A fitted model's guesses for materials that may not exist

[ML-r²SCAN+rVV10] amorphous Zr67Sb33 oxide (remark: a learned potential made the glass): E-modulus = 116 GPa
[ML-r²SCAN+rVV10] amorphous AgGaSe (atomic ratio Ag:Ga:Se = 24:22:54) (remark: a learned potential made the glass): E-modulus = 35.7 GPa
[ML-r²SCAN] amorphous WNiB (atomic ratio W:Ni:B = 41:10:49) (remark: a learned potential made the glass; the modulus is about 15% above a fully relaxed glass's): E-modulus = 284 GPa
[ML-r²SCAN] TaZr glass (atomic ratio Ta:Zr = 51:49) (remark: a learned potential made the glass; the modulus is about 15% above a fully relaxed glass's): E-modulus = 84 GPa
[ML-r²SCAN] SrNiIr glass (atomic ratio Sr:Ni:Ir = 55:23:22) (remark: a learned potential made the glass; the modulus is about 15% above a fully relaxed glass's): E-modulus = 27.6 GPa
[ML-r²SCAN+rVV10] amorphous Al–Si–B–O–N (37.4 at.% Al, 3 at.% Si, 2.1 at.% B, 42 at.% O and 15.5 at.% N) (remark: a learned potential made the glass): E-modulus = 176 GPa
[ML-r²SCAN+rVV10] amorphous Sb16Zn4Se80 (remark: a learned potential made the glass): E-modulus = 16.2 GPa
[ML-r²SCAN+rVV10] amorphous Hf–Ta–O (18.4 at.% Hf, 12.8 at.% Ta and 68.8 at.% O) (remark: a learned potential made the glass): E-modulus = 126 GPa
[ML-r²SCAN] FeCoP glass (atomic ratio Fe:Co:P = 74:10:16) (remark: a learned potential made the glass; the modulus is about 15% above a fully relaxed glass's): E-modulus = 149 GPa
[ML-r²SCAN+rVV10] amorphous CrSe (atomic ratio Cr:Se = 24:76) (remark: a learned potential made the glass): E-modulus = 21.8 GPa
[ML-r²SCAN+rVV10] amorphous Al–Hf–P–Ta–O (24.7 at.% Al, 5.1 at.% Hf, 4.7 at.% P, 1.8 at.% Ta and 63.6 at.% O) (remark: a learned potential made the glass): E-modulus = 131 GPa
[ML-r²SCAN] FeNbP glass (atomic ratio Fe:Nb:P = 73:17:10) (remark: a learned potential made the glass; the modulus is about 15% above a fully relaxed glass's): E-modulus = 145 GPa
[ML-r²SCAN+rVV10] amorphous Si–Al–Zr–Ta–O (11.4 at.% Si, 7.7 at.% Al, 7.7 at.% Zr, 6.7 at.% Ta and 66.5 at.% O) (remark: a learned potential made the glass): E-modulus = 90 GPa
[ML-r²SCAN+rVV10] amorphous SiC:H (33 at.% Si, 32 at.% C and 35 at.% H, ρ = 2.298 g/cm³) (remark: a learned potential made the glass): E-modulus = 160 GPa
[ML-r²SCAN+rVV10] amorphous Sn14Se47Sb14S25 (remark: a learned potential made the glass): E-modulus = 19.2 GPa
[ML-r²SCAN+rVV10] amorphous In–Sn–Al–O (35.43 at.% In, 3.15 at.% Sn, 0.79 at.% Al and 60.63 at.% O) (remark: a learned potential made the glass): E-modulus = 111 GPa
[ML-r²SCAN] amorphous Fe43B32Hf17W8 (remark: a learned potential made the glass; the modulus is about 15% above a fully relaxed glass's): E-modulus = 186 GPa
[ML-r²SCAN] NiSiB glass (atomic ratio Ni:Si:B = 61:6:33) (remark: a learned potential made the glass; the modulus is about 15% above a fully relaxed glass's): E-modulus = 164 GPa
[ML-r²SCAN+rVV10] amorphous Ti–Ta–O (21.2 at.% Ti, 10.4 at.% Ta and 68.4 at.% O) (remark: a learned potential made the glass): E-modulus = 108 GPa
[ML-r²SCAN+rVV10] amorphous NbSrGeSe (atomic ratio Nb:Sr:Ge:Se = 35:8:36:21) (remark: a learned potential made the glass): E-modulus = 76 GPa
[ML-r²SCAN+rVV10] amorphous Ge25As22In53 (remark: a learned potential made the glass): E-modulus = 49.8 GPa
[ML-r²SCAN+rVV10] amorphous Zn–Al–Sn–Mg–O (25.2 at.% Zn, 8.8 at.% Al, 7.1 at.% Sn, 3.1 at.% Mg and 55.8 at.% O) (remark: a learned potential made the glass): E-modulus = 111 GPa
[ML-r²SCAN+rVV10] amorphous Zn37In35Co28 oxide (remark: a learned potential made the glass): E-modulus = 99 GPa
[ML-r²SCAN+rVV10] amorphous Zr–Si–Y–O (19 at.% Zr, 11.8 at.% Si, 3 at.% Y and 66.2 at.% O) (remark: a learned potential made the glass): E-modulus = 106 GPa
[ML-r²SCAN+rVV10] amorphous Zn18Se49Te33 (remark: a learned potential made the glass): E-modulus = 21.6 GPa
[ML-r²SCAN+rVV10] amorphous In–Ga–Sn–O (18 at.% In, 11.9 at.% Ga, 8.4 at.% Sn and 61.7 at.% O) (remark: a learned potential made the glass): E-modulus = 116 GPa
[ML-r²SCAN+rVV10] amorphous Ga–Al–Zn–O (36.6 at.% Ga, 2.4 at.% Al, 1.2 at.% Zn and 59.8 at.% O) (remark: a learned potential made the glass): E-modulus = 118 GPa
[ML-r²SCAN+rVV10] amorphous Si78Al16P6 oxide (remark: a learned potential made the glass): E-modulus = 70 GPa
[ML-r²SCAN] amorphous CaLaTe (atomic ratio Ca:La:Te = 66:16:18) (remark: a learned potential made the glass; the modulus is about 15% above a fully relaxed glass's): E-modulus = 23.5 GPa
[ML-r²SCAN+rVV10] amorphous Zr–Hf–Y–O (14.4 at.% Zr, 14.1 at.% Hf, 5.8 at.% Y and 65.7 at.% O) (remark: a learned potential made the glass): E-modulus = 139 GPa
[ML-r²SCAN+rVV10] amorphous SiSe (atomic ratio Si:Se = 8:92) (remark: a learned potential made the glass): E-modulus = 11.4 GPa
[ML-r²SCAN+rVV10] amorphous Al–Mg–Y–O (29.6 at.% Al, 11.4 at.% Mg, 1.3 at.% Y and 57.7 at.% O) (remark: a learned potential made the glass): E-modulus = 141 GPa